These calculated values have been blurred a little, so none is exact

monoclinic ZrO2 (P2_1/c, #14), Ta–Sc defect pair (TaZr–ScZr) by approximate HSE06 -> (0/-1) charge transition level above the VBM 4.76 eV
α-quartz GeO2 (P3_121, #152), Mg incorporated on the Ge sublattice (MgGe) by approximate HSE06 (remark: the host may rearrange around Mg_Ge(0)) -> (0/-1) charge transition level above the VBM 2.47 eV
hexagonal La2O3 (P-3m1, #164), C incorporated on the La sublattice (CLa) by approximate HSE06 (remark: C_La(-5) may not be converged; C_La can rearrange into a lower defect; the host may rearrange around C_La(-5); the host may rearrange around C_La(-4)) -> (-4/-5) charge transition level above the VBM 3.88 eV
monoclinic HfO2, N–Sn defect pair (N_i–Sn_Hf) by approximate HSE06 -> (+1/0) charge transition level above the VBM 2.45 eV
β-Si3N4 (P6_3/m, #176), Si–O defect pair (SiN–ON) by approximate HSE06 -> (0/-1) charge transition level above the VBM 4.46 eV
zinc-blende GaAs (F-43m, #216), C–As defect pair (CAs–AsGa) by approximate HSE06 -> (+1/0) charge transition level above the VBM 0.72 eV
diamond cubic Si, Si–In defect pair (Si_i–In_Si) by approximate HSE06 -> (+1/0) charge transition level above the VBM 1.25 eV
HfZrO4 (Pc), F on O's site next to W on Hf's site, an ordered alloy by approximate HSE06 -> (+1/0) charge transition level above the VBM 4.73 eV
cubic Y2O3 (Ia-3), F on O's site next to Zr on Y's site by approximate HSE06 -> (0/-1) charge transition level above the VBM 5.3 eV
InGaZnO4 (P2/m), N on O's site next to Zn on Ga's site, an ordered alloy by approximate HSE06 (remark: the host may rearrange around N_O–Zn_Ga(+2)) -> (+2/-1) charge transition level above the VBM 1.91 eV
CaF2 (Fm-3m), O on F's site next to Y on Ca's site by approximate HSE06 (remark: the host may rearrange around O_F–Y_Ca(-2)) -> (0/-2) charge transition level above the VBM 9.38 eV
wurtzite GaN, vacancy–Be defect pair (VGa–BeGa) by approximate HSE06 (remark: Be_Ga–v_Ga(+2) can rearrange into a lower defect; the host may rearrange around Be_Ga–v_Ga(+2); Be_Ga–v_Ga(+1) can rearrange into a lower defect; the host may rearrange around Be_Ga–v_Ga(+1); Be_Ga–v_Ga can rearrange into a lower defect) -> (+2/+1) charge transition level above the VBM 0.04 eV